Machine-learning estimates, not calculations

Compound & Theory & Remark & Work of separation [J/m²] \\
\hline
TmAu(100) (Pm$\bar{3}$m) grown on Li$_2$Se(111) (Fm$\bar{3}$m) & ML-r2SCAN+rVV10 & this method failed a lab check: work of separation & 0.9 \\
BaMoO$_4$(112) (I4$_1$/a) grown on Bi$_2$Al$_4$O$_9$(001) (Pbam) & ML-r2SCAN+rVV10 & - & 0.5 \\
SrRuO$_3$(010) (Pnma) grown on GdScO$_3$(100) (Pnma) & ML-r2SCAN+rVV10 & this method failed a lab check: work of separation & 1.95 \\
P-43m Cu3TaS4(100) on P63mc GaN(11-20) & ML-r2SCAN+rVV10 & - & 1.2 \\
Sn(101) (I4$_1$/amd) grown on Ba$_2$OTe(001) (P4/nmm) & ML-r2SCAN+rVV10 & this method failed a lab check: work of separation & 0.49 \\
R-3m LiPb(11-20) on Pm-3m VTc(110) & ML-r2SCAN+rVV10 & - & 2.41 \\
Pd(100) (Fm$\bar{3}$m) grown on Pt$_2$Te$_3$(0001) (R$\bar{3}$m) & ML-r2SCAN+rVV10 & - & 2.07 \\
Ti$_5$Si$_3$(10$\bar{1}$0) (P6$_3$/mcm) grown on TaON(100) (P2$_1$/c) & ML-r2SCAN+rVV10 & this method failed a lab check: work of separation & 2.96 \\